crystal; space group; case; theory; formation energy of a pair of neighbouring anti-site defects [eV]
ZrAs2O4; C2/m; Zr and As on each other's sites, charge: 0; ML-r²SCAN; 2.83